ML-r2SCAN+rVV10 with HSE06 band edges predicts that P63/mmc SrIn2P2(10-10) on Immm K2PtS2(011) has a barrier height for holes going from SrIn₂P₂ to K₂PtS₂ of 1.9 eV. ML-r2SCAN+rVV10 with HSE06 band edges gives the P4₂/mnm MgF₂(110)/P6₃/mmc BaAgP(101̄0) heterointerface a barrier height for holes going from MgF₂ to BaAgP of -7.1 eV. ML-r2SCAN+rVV10 with HSE06 band edges predicts that Fm-3m KCl(100) on F-43m InP(110) has a barrier height for holes going from KCl to InP of -2.9 eV. ML-r2SCAN+rVV10 with HSE06 band edges predicts that I4/mcm KN3(112) on C2/m In2Ge2O7(010) has a barrier height for holes going from KN₃ to In₂Ge₂O₇ of 1.2 eV. ML-r2SCAN+rVV10 with HSE06 band edges predicts that the Immm CsO(010)/Pnma GeS(100) heterointerface has a barrier height for holes going from CsO to GeS of 0.7 eV. ML-r2SCAN+rVV10 with HSE06 band edges gives the I4₁/a ZrGeO₄(001)/F4̄3m AlP(110) heterointerface a barrier height for holes going from ZrGeO₄ to AlP of -3.1 eV. ML-r2SCAN+rVV10 with HSE06 band edges gives the Pnnm FeP₂(010)/Fm3̄m SrO(100) heterointerface, lattice match 2 a barrier height for holes going from FeP₂ to SrO of -0.3 eV. ML-r2SCAN+rVV10 with HSE06 band edges gives the P6̄c2 BaTiSi₃O₉(0001)/Fm3̄m Cs₂PbCl₆(100) heterointerface a barrier height for holes going from BaTiSi₃O₉ to Cs₂PbCl₆ of -0.3 eV. ML-r2SCAN+rVV10 with HSE06 band edges gives the R3̄c Al₂O₃(011̄2)/Fm3̄m Rb₂O(100) heterointerface a barrier height for holes going from Al₂O₃ to Rb₂O of -5.4 eV. ML-r2SCAN+rVV10 with HSE06 band edges predicts that the P6₃/mmc Na₃As(0001)/Fm3̄m SnTe(110) heterointerface has a barrier height for holes going from Na₃As to SnTe of -0.6 eV. ML-r2SCAN+rVV10 with HSE06 band edges predicts that the Pnma SrCO₃(101)/F4̄3m InP(110) heterointerface has a barrier height for holes going from SrCO₃ to InP of -2.5 eV. ML-r2SCAN+rVV10 with HSE06 band edges gives the C2/m SrBi₂O₄(100)/Fd3̄m Si(100) heterointerface, lattice match 4 a barrier height for holes going from SrBi₂O₄ to Si of -2.1 eV.